Al2O2Te (space group No. 139), O-site vacancy (VO), in the growth that favours it most
functional: ML-r2SCAN with HSE06 band edges
remark: further charges may be stable
defect formation energy at mid-gap: 1.17 eV

AlNbO8Sr4 (space group No. 14), Pr-on-Nb substitution (PrNb), in the growth that favours it most
functional: ML-r2SCAN with HSE06 band edges
remark: further charges may be stable
defect formation energy at mid-gap: 0.63 eV

Ra2Y9NO12F4 (space group R3m), N on F's site, in the growth that favours it most
functional: ML-r2SCAN with HSE06 band edges
remark: further charges may be stable
defect formation energy at mid-gap: 1.28 eV

HfHg2S10TiZn2 (space group No. 7), Hg-site vacancy (VHg), in the growth that favours it most
functional: ML-r2SCAN with HSE06 band edges
remark: further charges may be stable
defect formation energy at mid-gap: 0.63 eV

GaAlAs2 (space group R3m), N on As's site, in the growth that favours it most
functional: ML-r2SCAN with HSE06 band edges
remark: further charges may be stable
defect formation energy at mid-gap: 1.83 eV

Ag2F6Hf (space group No. 189), S-on-F substitution (SF), in the growth that favours it most
functional: ML-r2SCAN with HSE06 band edges
remark: further charges may be stable
defect formation energy at mid-gap: 3.43 eV

Ag2CdSSnTe3 (space group No. 8), Si-on-Sn substitution (SiSn), in the growth that favours it most
functional: ML-r2SCAN+rVV10 with HSE06 band edges
remark: further charges may be stable
defect formation energy at mid-gap: 0.44 eV

Ca3PbS4 (space group No. 11), F-on-S substitution (FS)
functional: an ML model of the study of a defect (r2SCAN, against HSE06's band edges, with one trapped carrier's self-interaction removed)
remark: further charges may be stable
mid-gap defect formation energy in the most favourable chemical-potential limit: 0.89 eV

Na3O5ScTc (space group No. 4), Ag interstitial (Ag_{i}), in the growth that favours it most
functional: ML-r2SCAN with HSE06 band edges
remark: further charges may be stable
defect formation energy at mid-gap: 3.59 eV

As2Na8S (space group No. 12), As on the S site (AsS), in the growth that favours it most
functional: ML-r2SCAN with HSE06 band edges
remark: further charges may be stable
defect formation energy at mid-gap: 0.26 eV

Mg3Al2Si3O12 (space group Ia-3d), Li on Mg's site, in the growth that favours it most
functional: ML-r2SCAN with HSE06 band edges
remark: further charges may be stable
defect formation energy at mid-gap: -0.26 eV

Sc2Se3 (space group C2/m), H on Se's site, in the growth that favours it most
functional: ML-r2SCAN with HSE06 band edges
remark: further charges may be stable
defect formation energy at mid-gap: 1.16 eV

AgPS4Zn (space group No. 33), Li-on-Zn substitution (LiZn), in the growth that favours it most
functional: ML-r2SCAN with HSE06 band edges
remark: further charges may be stable
defect formation energy at mid-gap: -0.39 eV

BaO9Ti4 (space group No. 59), Na interstitial (Na_{i})
functional: an ML model of the study of a defect (r2SCAN, against HSE06's band edges)
remark: further charges may be stable
mid-gap defect formation energy in the most favourable chemical-potential limit: -0.66 eV

O26Si4Sr3Ta6 (space group No. 189), Al-on-Si substitution (AlSi), in the growth that favours it most
functional: ML-r2SCAN with HSE06 band edges
remark: further charges may be stable
defect formation energy at mid-gap: 0.63 eV

TiHfO4 (space group I41/a), O vacancy, in the growth that favours it most
functional: ML-r2SCAN with HSE06 band edges
remark: further charges may be stable
defect formation energy at mid-gap: -0.96 eV

Ge2SiSn (space group No. 122), Bi interstitial (Bi_{i})
functional: an ML model of the study of a defect (r2SCAN, against HSE06's band edges)
remark: further charges may be stable
mid-gap defect formation energy in the most favourable chemical-potential limit: 3.70 eV

Ag2Ga2SSe3 (space group No. 5), H interstitial (H_{i})
functional: an ML model of the study of a defect (r2SCAN, against HSE06's band edges)
remark: further charges may be stable
mid-gap defect formation energy in the most favourable chemical-potential limit: 1.37 eV

ZnAgPO4 (space group No. 14), Dy-on-Ag substitution, in the growth regime where the defect forms most readily
functional: ML-r2SCAN with HSE06 band edges
remark: further charges may be stable
defect formation energy at mid-gap: 3.31 eV

NiAu4S3 (space group C2/c), S vacancy, in the growth that favours it most
functional: ML-r2SCAN+rVV10 with HSE06 band edges
remark: further charges may be stable
defect formation energy at mid-gap: 1.43 eV

AgAlS2 (space group No. 122), Sb-on-S substitution (SbS), in the growth that favours it most
functional: ML-r2SCAN with HSE06 band edges
remark: further charges may be stable
defect formation energy at mid-gap: 1.87 eV

Mg2O4Si (space group No. 74), Co-on-Mg substitution (CoMg), in the growth that favours it most
functional: ML-r2SCAN with HSE06 band edges
remark: further charges may be stable
defect formation energy at mid-gap: 0.45 eV

Na3PaO4 (space group P2/c), Pd on Na's site, in the growth that favours it most
functional: ML-r2SCAN with HSE06 band edges
remark: further charges may be stable
defect formation energy at mid-gap: 1.38 eV